All values below are estimates from a machine-learned model of what the named method would give, not calculations or measurements. Some random noise has been added.

Question: For the complex formed when an interstitial Ta atom joins a single CV defect in Si (Fd-3m) (remark: all defects neutral), what is the stepwise interstitial binding energy in surrogate HSE06? Answer: about 4.5 eV.
The surrogate HSE06 data give the pair dissociation energy (energy needed to split the neutral pair into isolated neutral defects) for Ta occupying one W site and interstitial Hf side by side in bulk 2H-WS2 as 1.5 eV.
The neutral complex binding energy that surrogate HSE06 assigns to Ru at an interstitial site next to Bi substituting for As in zinc-blende BAs is -0.1 eV.
For Ru(0001) on rutile-type RuO2(101) with Si impurities at 9.3e14 cm⁻² trapped beneath the film (remark: this method has passed no lab check, and failed one on pairs that react), the work of adhesion (energy per area to part the interface into relaxed surfaces, leaving the impurity where the energy is lower) expected from surrogate r2SCAN+rVV10 is 3.6 J/m2.
The relaxed separation work (lower of the values for leaving the impurity on the film or on the substrate) that surrogate r2SCAN+rVV10 assigns to In(101) deposited over 4.1 atoms of O per square nanometre on tungsten carbide-type TaN(10-10) (remark: this method has passed no lab check, and failed one on pairs that react) is 1.3 J/m2.
The entry for the Ta-on-Ge substitution and the As_Ge substitutional defect side by side in Ge records the surrogate HSE06 defect binding energy (pair and separate parts all uncharged, positive means bound) as 0.8 eV.
As for a complex of As substituting for Ti and a single O vacancy at nearest-neighbour separation in tetragonal SrTiO3, the neutral-pair binding energy with surrogate HSE06 comes out at 1.3 eV.
For reference, the surrogate HSE06 pair dissociation energy (energy needed to split the neutral pair into isolated neutral defects) for interstitial B paired with In occupying one Ge site at nearest-neighbour distance in Ge (Fd-3m) is 0.9 eV.
Entry for B substituting for Si at the plane of contact between Mg2La (relaxed from COD 2206344) and Si(111) (remark: an idealized interface): surrogate r2SCAN dopant segregation energy (positive if the dopant prefers the semiconductor interior to every interface site) = about -1.1 eV.
